Approximate values: calculated results with some random noise added.

For a PtSn(10-10)/TiSe2(0001) stack, approximate r2SCAN+rVV10 gives the work of separation as about 0.32 J/m².
Within the approximate r2SCAN+rVV10 approximation, the work of separation for a NbP(001)/Sr2Ta2O7(010) stack (remark: this method failed a lab check: work of separation) takes the value about 1.4 J/m².
For reference, the approximate r2SCAN+rVV10 work of separation for Rh(111) on top of corundum-structured In2O3(01−12) (remark: this method failed a lab check: a work of adhesion's change between two substrates) is 1.65 J/m².
The table lists the approximate r2SCAN+rVV10 work of separation for a Nb4O5(101)/Cu3Al(001) stack as 2.03 J/m².
For Cu(001) on Sc2Si2O7(110) (thortveitite structure) (remark: this method failed a lab check: a work of adhesion's change between two substrates), the work of separation expected from approximate r2SCAN+rVV10 is 0.99 J/m².
Result for a Pd2Si(10-10)/LuNbO4(110) stack (remark: this method failed a lab check: work of separation), approximate r2SCAN+rVV10 level, work of separation: about 1.35 J/m².
